These calculated values have been blurred a little, so none is exact.

For a system consisting of V_Cu-mediated Ge_Cu diffusion in fcc Cu, the approximate r2SCAN solute-vacancy binding energy (positive = attractive) is 0.31 eV.
The table lists the approximate r2SCAN solute-vacancy binding energy (positive = attractive) for V_Au-mediated Mn_Au diffusion in fcc Au as 0.1 eV.
We consider V_Ir-mediated Co_Ir diffusion in fcc Ir, for which the approximate r2SCAN solute-vacancy binding energy (positive = attractive) is about -0.2 eV.
For Mn migration by the vacancy mechanism in Ir (Fm-3m, fcc, on Ir's site, paired with a vacancy of Ir), the solute-vacancy binding energy (positive = attractive) at the approximate r2SCAN level of theory is -0.10 eV.
This section concerns V_Ir-mediated Au_Ir diffusion in fcc Ir, whose solute-vacancy binding energy (positive = attractive) in approximate r2SCAN is 0.27 eV.
The predicted solute-vacancy binding energy (positive = attractive) for Si migration by the vacancy mechanism in Ag (Fm-3m, fcc, on Ag's site, paired with a vacancy of Ag), using approximate r2SCAN, is about 0.05 eV.
With exchange and correlation described by approximate r2SCAN, the solute-vacancy binding energy (positive = attractive) for Pd migration by the vacancy mechanism in Mo (Im-3m, bcc, on Mo's site, paired with a vacancy of Mo) is about 0.49 eV.
In the case of V_Rh-mediated Cu_Rh diffusion in fcc Rh, the solute-vacancy binding energy (positive = attractive) from approximate r2SCAN is about 0.00 eV.
Our approximate r2SCAN estimate of the solute-vacancy binding energy (positive = attractive) for V_Nb-mediated Ge_Nb diffusion in bcc Nb is about 0.5 eV.
Turning to V_Pt-mediated Ge_Pt diffusion in fcc Pt, the approximate r2SCAN solute-vacancy binding energy (positive = attractive) amounts to 0.3 eV.
When Ti migration by the vacancy mechanism in Nb (Im-3m, bcc, on Nb's site, paired with a vacancy of Nb) is treated with approximate r2SCAN, the solute-vacancy binding energy (positive = attractive) is 0.18 eV.
System: V_Ru-mediated Sn_Ru diffusion in hcp Ru; functional: approximate r2SCAN; solute-vacancy binding energy (positive = attractive): about 0.62 eV.
When V_Cu-mediated Ru_Cu diffusion in fcc Cu is treated with approximate r2SCAN, the solute-vacancy binding energy (positive = attractive) is about 0.08 eV.
